Rough figures, taken from calculations and perturbed at random.

Density functional theory with approximate r2SCAN+rVV10 with HSE06 band edges puts the conduction band lineup (Mo<sub>0.5</sub>W<sub>0.5</sub>Se<sub>2</sub> measured from HfS<sub>2</sub>) for a Mo<sub>x</sub>W<sub>1−x</sub>Se<sub>2</sub> (x = 0.5)/hafnium disulfide van der Waals heterostructure at about 0.69 eV.
Evaluating the conduction band lineup (MoS<sub>2</sub> measured from Cu<sub>2</sub>WS<sub>4</sub>) for a molybdenum disulfide/copper tungsten sulfide van der Waals heterostructure with approximate r2SCAN+rVV10 with HSE06 band edges gives -0.22 eV.
The table lists the approximate r2SCAN+rVV10 with HSE06 band edges conduction band lineup (PbFI measured from SnSe<sub>2</sub>) for a PbFI/tin diselenide van der Waals heterostructure as 0.65 eV.
In approximate r2SCAN+rVV10 with HSE06 band edges, the conduction band lineup (GaS measured from Mo<sub>0.75</sub>W<sub>0.25</sub>Se<sub>2</sub>) associated with a gallium(II) sulfide/Mo<sub>x</sub>W<sub>1−x</sub>Se<sub>2</sub> (x = 0.75) van der Waals heterostructure is about 0.24 eV.
For a system consisting of LaOBr on In2Se3-oct, the approximate r2SCAN+rVV10 with HSE06 band edges conduction band lineup (LaOBr measured from In<sub>2</sub>Se<sub>3</sub>-oct) is about 2.86 eV.
Turning to MgAl2S4 on Bi2Te2S, the approximate r2SCAN+rVV10 with HSE06 band edges conduction band lineup (MgAl<sub>2</sub>S<sub>4</sub> measured from Bi<sub>2</sub>Te<sub>2</sub>S) amounts to about 1.9 eV.
Entry for WSeTe on Mo0.5W0.5Se2: approximate r2SCAN+rVV10 with HSE06 band edges conduction band lineup (WSeTe measured from Mo<sub>0.5</sub>W<sub>0.5</sub>Se<sub>2</sub>) = 0.22 eV.
In approximate r2SCAN+rVV10 with HSE06 band edges, the conduction band lineup (Mg(OH)<sub>2</sub> measured from MoTe<sub>2</sub>) associated with a magnesium hydroxide/molybdenum ditelluride van der Waals heterostructure is 2.53 eV.
Within the approximate r2SCAN+rVV10 with HSE06 band edges approximation, the conduction band lineup (CdI<sub>2</sub> measured from HfSe<sub>2</sub>) for CdI2 on HfSe2 takes the value about 1.2 eV.
The table lists the approximate r2SCAN+rVV10 with HSE06 band edges conduction band lineup (GaS measured from Sb<sub>2</sub>Te<sub>2</sub>Se) for a gallium(II) sulfide/Sb<sub>2</sub>Te<sub>2</sub>Se van der Waals heterostructure as about 0.72 eV.
The approximate r2SCAN+rVV10 with HSE06 band edges value of the conduction band lineup (MoTeS measured from WTeS) for a MoTeS/WTeS van der Waals heterostructure is -0.35 eV.
Based on approximate r2SCAN+rVV10 with HSE06 band edges, the conduction band lineup (Mo<sub>0.25</sub>W<sub>0.75</sub>S<sub>2</sub> measured from WSe<sub>2</sub>) for Mo0.25W0.75S2 on WSe2 is estimated at about -0.42 eV.
For a lanthanum oxychloride/bismuth oxybromide van der Waals heterostructure, approximate r2SCAN+rVV10 with HSE06 band edges gives the conduction band lineup (LaOCl measured from BiOBr) as about 2.63 eV.
For a system consisting of a PtTeSe/molybdenum ditelluride van der Waals heterostructure, the approximate r2SCAN+rVV10 with HSE06 band edges conduction band lineup (PtTeSe measured from MoTe<sub>2</sub>) is about -0.1 eV.
With approximate r2SCAN+rVV10 with HSE06 band edges, the conduction band lineup (WSeS measured from Mo<sub>0.25</sub>W<sub>0.75</sub>Se<sub>2</sub>) for a tungsten sulfoselenide/Mo<sub>x</sub>W<sub>1−x</sub>Se<sub>2</sub> (x = 0.25) van der Waals heterostructure is -0.72 eV.
Based on approximate r2SCAN+rVV10 with HSE06 band edges, the conduction band lineup (WSeS measured from PtS<sub>2</sub>) for WSeS on PtS2 is estimated at about 0.4 eV.
